# Properties predicted by machine learning (not calculations)

formula	space group	functional	remark	spin polarisation of current [%]
monoclinic Ag2V6O13	C2/m	ML-r2SCAN+U	-	100
monoclinic Mo4Cr2Mg3N3	C2/c	ML-r²SCAN	-	-5
monoclinic Ba8IrAu2Al	P2/m	ML-r²SCAN	-	-4
monoclinic Fe3Ga7	C2/m	ML-r²SCAN	-	38
tetragonal TiCo2Pd	P4/mmm	ML-r²SCAN	-	-48
tetragonal La4Ge2Cu	I-42d	ML-r²SCAN	-	20
orthorhombic Sr3La6Pr2Mn11O33	Pccm	ML-r2SCAN+U	4f moments left out	100
La3Zn2Ir	P4/mmm	ML-r²SCAN	-	-2
tetragonal Ti3Cu2Ni18Au	P4/mmm	ML-r²SCAN	-	15
rhombohedral CaNi2B	R-3m	ML-r²SCAN	-	7
Cu3InTe	C2/m	ML-r2SCAN+rVV10	-	18
trigonal Co2Ag3Sn4Ir3	P-3m1	ML-r²SCAN	-	37